Machine-learning estimates, not calculations

## ScGe (010) deposited on SrTiO₃ (100)
ML-estimated r2SCAN+rVV10 results
remark: this method failed a lab check: work of separation
ideal work of separation: 2.5 J/m2

## LaPt₂ (110) deposited on Bi₂GeO₅ (100)
ML-estimated r2SCAN+rVV10 results
remark: this method failed a lab check: work of separation
ideal work of separation: 2.28 J/m2

## Au(111) on Zr-ended CaZrO3(010) (orthorhombic perovskite structure)
ML-estimated r2SCAN+rVV10 results
remark: this method failed a lab check: a work of adhesion's change between two substrates
ideal work of separation: 1 J/m2

## K(110) on YAlO3(001) (orthorhombic perovskite structure)
ML-estimated r2SCAN+rVV10 results
remark: this method failed a lab check: a work of adhesion's change between two substrates
ideal work of separation: 0.57 J/m2

## TaMoN (001) deposited on Ti (10-10)
ML-estimated r2SCAN+rVV10 results
ideal work of separation: 3.4 J/m2

## TaRu (110) deposited on AlInN₂ (110) [wurtzite (10-10)]
ML-estimated r2SCAN+rVV10 results
remark: this method failed a lab check: work of separation
ideal work of separation: 3.14 J/m2

## RhSi (111) deposited on K₂PdCl₆ (111)
ML-estimated r2SCAN+rVV10 results
remark: this method failed a lab check: work of separation
ideal work of separation: 1.48 J/m2

## NbTe₄ (100) deposited on TaTe₄ (100)
ML-estimated r2SCAN+rVV10 results
ideal work of separation: 0.42 J/m2

## Nb₃Sn (110) deposited on Zr₃AlN (010)
ML-estimated r2SCAN+rVV10 results
ideal work of separation: 4.28 J/m2

## Fd-3m LaNi2(111) on Pm-3m YbIn(100)
ML-estimated r2SCAN+rVV10 results
ideal work of separation: 2.36 J/m2

## Y₂SiO₅ (001) (X2 oxyorthosilicate structure)/Re (0001) interface
ML-estimated r2SCAN+rVV10 results
remark: this method failed a lab check: a work of adhesion's change between two substrates
ideal work of separation: 1.06 J/m2

## CaCl₂ (110) deposited on MgSe₂ (110)
ML-estimated r2SCAN+rVV10 results
ideal work of separation: 0.66 J/m2

## Fm-3m Pd(110) on Pnma BaBr2(100)
ML-estimated r2SCAN+rVV10 results
remark: this method failed a lab check: work of separation
ideal work of separation: 0.8 J/m2

## Na₂Te (110) deposited on KSmS₂ (10-14)
ML-estimated r2SCAN+rVV10 results
ideal work of separation: 0.36 J/m2

## Mo₂N (001) deposited on Ti₃Al (10-10)
ML-estimated r2SCAN+rVV10 results
ideal work of separation: 4.21 J/m2

## Al (110) deposited on Zr (0001)
ML-estimated r2SCAN+rVV10 results
ideal work of separation: 3.39 J/m2